ML estimates for known or invented materials (not simulated directly).

| Crystal | Space group | Functional | Degree of spin polarization of the current [%] |
|---|---|---|---|
| K5Mn4Cu | C2/m | ML-r²SCAN | 15 |